ordered ZnSe₀.₇₅S₀.₂₅ (P4̄3m), N_{S}, in the growth that favours it most / ML-r2SCAN with HSE06 band edges (remark: further charges may be stable) / energy of formation for net charge 0 with the electron chemical potential at the VBM 2.8 eV
GaO₃Y (Pnma), Ge_{Ga}, in the growth that favours it most / ML-r2SCAN with HSE06 band edges (remark: further charges may be stable) / energy of formation for net charge 0 with the electron chemical potential at the VBM 2.3 eV
Cd₂HgS₂Se (Cmc2₁), La_{Hg}, in the growth that favours it most / ML-r2SCAN+rVV10 with HSE06 band edges (remark: further charges may be stable) / energy of formation for net charge 0 with the electron chemical potential at the VBM 1.5 eV
ordered GaP₀.₇₅As₀.₂₅ (I4̄2m), Ce_{Ga}, in the growth that favours it most / ML-r2SCAN+rVV10 with HSE06 band edges (remark: further charges may be stable) / energy of formation for net charge 0 with the electron chemical potential at the VBM 2.9 eV
Be₁₂SSe₈Te₃ (P1̄), Teᵢ, in the growth that favours it most / ML-r2SCAN with HSE06 band edges (remark: further charges may be stable) / energy of formation for net charge 0 with the electron chemical potential at the VBM 4.2 eV
CsGaO₂ (R3̄m), N_{O}, in the growth that favours it most / ML-r2SCAN with HSE06 band edges (remark: further charges may be stable) / energy of formation for net charge 0 with the electron chemical potential at the VBM 2.4 eV
ordered In₀.₇₅Al₀.₂₅Sb (I4̄2m), Si_{Al}, in the growth that favours it most / ML-r2SCAN+rVV10 with HSE06 band edges (remark: further charges may be stable) / energy of formation for net charge 0 with the electron chemical potential at the VBM 1.0 eV
Bi₂CaSr₂ (Cmc2₁), Pb_{Bi}, in the growth that favours it most / ML-r2SCAN+rVV10 with HSE06 band edges (remark: further charges may be stable) / energy of formation for net charge 0 with the electron chemical potential at the VBM 1.0 eV
O₆Ra₂TeZn (Fm3̄m), Ra_{Te}, in the growth that favours it most / ML-r2SCAN with HSE06 band edges (remark: further charges may be stable) / energy of formation for net charge 0 with the electron chemical potential at the VBM 6.7 eV
Ba₄Ge₂N₆Zn (Fddd), V_{Ge}, in the growth that favours it most / ML-r2SCAN with HSE06 band edges (remark: further charges may be stable) / energy of formation for net charge 0 with the electron chemical potential at the VBM 3.6 eV
BeO (P6₃mc), N_{O}, in the growth that favours it most / ML-r2SCAN with HSE06 band edges (remark: further charges may be stable) / energy of formation for net charge 0 with the electron chemical potential at the VBM 2.6 eV
columbite-type MgNb₂O₆, C_{O}, in the growth that favours it most / ML-r2SCAN with HSE06 band edges (remark: further charges may be stable) / energy of formation for net charge 0 with the electron chemical potential at the VBM 4.6 eV
S₂SeZn₃ (Cc), Fe_{Zn}, in the growth that favours it most / ML-r2SCAN with HSE06 band edges (remark: further charges may be stable) / energy of formation for net charge 0 with the electron chemical potential at the VBM 0.3 eV
IrP₂ (P2₁/c), C_{P}, in the growth that favours it most / ML-r2SCAN with HSE06 band edges (remark: further charges may be stable) / energy of formation for net charge 0 with the electron chemical potential at the VBM 3.1 eV
Sr9V6Bi2O23 (C2/m), Ca on Sr's site, in the growth that favours it most / ML-r2SCAN with HSE06 band edges (remark: further charges may be stable) / energy of formation for net charge 0 with the electron chemical potential at the VBM 0.3 eV
Li2CdSiSe3Te (Cm), N on Te's site, in the growth that favours it most / ML-r2SCAN+rVV10 with HSE06 band edges (remark: further charges may be stable) / energy of formation for net charge 0 with the electron chemical potential at the VBM 3.5 eV
F₃Fe (P6₃/m), O_{F}, in the growth that favours it most / ML-r2SCAN with HSE06 band edges (remark: further charges may be stable) / energy of formation for net charge 0 with the electron chemical potential at the VBM 1.8 eV
SeZn (F4̄3m), Al_{Zn}, in the growth that favours it most / ML-r2SCAN+rVV10 with HSE06 band edges (remark: further charges may be stable) / energy of formation for net charge 0 with the electron chemical potential at the VBM 0.9 eV
HgZn2S3 (Cc), interstitial H, in the growth that favours it most / ML-r2SCAN+rVV10 with HSE06 band edges (remark: further charges may be stable) / energy of formation for net charge 0 with the electron chemical potential at the VBM 2.3 eV
CuInZrSe3 (Cmcm), In vacancy, in the growth that favours it most / ML-r2SCAN with HSE06 band edges (remark: further charges may be stable) / energy of formation for net charge 0 with the electron chemical potential at the VBM 0.3 eV
Cs₅Rb₁₉Te₁₂ (P6̄2m), C_{Te}, in the growth that favours it most / ML-r2SCAN with HSE06 band edges (remark: further charges may be stable) / energy of formation for net charge 0 with the electron chemical potential at the VBM 4.4 eV
La4Si2O7S3 (P21), S on O's site, in the growth that favours it most / ML-r2SCAN with HSE06 band edges (remark: further charges may be stable) / energy of formation for net charge 0 with the electron chemical potential at the VBM 1.3 eV
ordered AgAlTe₁.₅S₀.₅ (C2), Co_{Al}, in the growth that favours it most / ML-r2SCAN+rVV10 with HSE06 band edges (remark: further charges may be stable) / energy of formation for net charge 0 with the electron chemical potential at the VBM 1.0 eV
Cd₃S₂Se (Fdd2), Dy_{Cd}, in the growth that favours it most / ML-r2SCAN+rVV10 with HSE06 band edges (remark: further charges may be stable) / energy of formation for net charge 0 with the electron chemical potential at the VBM 1.3 eV
BaMo₂O₇ (P1̄), Oᵢ, in the growth that favours it most / ML-r2SCAN with HSE06 band edges (remark: further charges may be stable) / energy of formation for net charge 0 with the electron chemical potential at the VBM 2.2 eV
La₁₀Se₁₉ (P4₂/n), N_{Se}, in the growth that favours it most / ML-r2SCAN+rVV10 with HSE06 band edges (remark: further charges may be stable) / energy of formation for net charge 0 with the electron chemical potential at the VBM 3.3 eV
LuInO3 (P2/m), interstitial O, in the growth that favours it most / ML-r2SCAN with HSE06 band edges (remark: further charges may be stable) / energy of formation for net charge 0 with the electron chemical potential at the VBM 2.4 eV
BaNdGaO4 (P212121), Ga on Nd's site, in the growth that favours it most / ML-r2SCAN with HSE06 band edges (remark: further charges may be stable) / energy of formation for net charge 0 with the electron chemical potential at the VBM 2.5 eV
ordered Sn₀.₂₅Ge₀.₇₅O₂ (Immm), Mn_{Sn}, in the growth that favours it most / ML-r2SCAN with HSE06 band edges (remark: further charges may be stable) / energy of formation for net charge 0 with the electron chemical potential at the VBM 0.0 eV
Se₄SiZn₂ (Pnma), Se_{Si}, in the growth that favours it most / ML-r2SCAN with HSE06 band edges (remark: further charges may be stable) / energy of formation for net charge 0 with the electron chemical potential at the VBM 1.8 eV
Mo₄O₁₆Rb₄Th (C2/c), V_{Rb}, in the growth that favours it most / ML-r2SCAN with HSE06 band edges (remark: further charges may be stable) / energy of formation for net charge 0 with the electron chemical potential at the VBM 2.1 eV
Cu3SbSe3 (Pnma), Ni on Cu's site, in the growth that favours it most / ML-r2SCAN with HSE06 band edges (remark: further charges may be stable) / energy of formation for net charge 0 with the electron chemical potential at the VBM 0.6 eV